Estimates, from a fitted model

ML-estimated band gap E_g [electronvolts]:
Te₀.₉₉O₀.₀₁I is 1.1
As₀.₄I₁.₆PdO₆ is 1.7
CaMnSeO is 2.6
NaSm₀.₁Nd₀.₉Ga₄S₈ [Fddd] is 3.0
Cd0.99Mg0.01Se is 1.8
Mn₁.₈Co₀.₂SiS₂Se₂ is 2.1
MnBPdO₆ is 1.2
V₀.₉₆Hf₀.₀₄Mg₂N₃ is 2.5
Ag₃KS₂ is 1.3
Li₄SiNi₂Sn₈S₂₀ is 1.4
NiIBr is 2.2
Mn₂Na₆O₅ [P4₂/mnm] is 2.3
Pt₂Bi₃CeSe₂O₈ is 1.2
Rb2SnBr5.42I0.58 is 2.2
Pb3AsO5F is 3.5
Cd3Sb1.08P0.92 is 0.22
NaKO [P4/nmm] is 3.4
Mg₂CoS₄ is 1.6
cesium lanthanum lithium bromide (Cs₂LiLaBr₆) [Fm-3m] is 5.9
Ga₁₂K₂Se₁₉ is 2.5
Li₄Zr₃Se₁₅ is 1.5
Ir₂Sn₃Se₂.₉₁S₀.₀₉ is 0.46
Sr0.9La0.1Ti0.9Fe0.1O3 is 2.8
Ti₀.₆₄Ru₀.₃₆O₂ is 1.0